compound  functional  remark  energy of formation (E$_{form}$) [eV per atom]
amorphous Al49Y23Si18Ti10 oxide  ML-r2SCAN  a learned potential made the glass  -3.27
glassy As-Te-Se-Sb (28 at.% Te, 20 at.% Se and 12 at.% Sb, balance As)  ML-r²SCAN+D3  a learned potential made the glass  0.05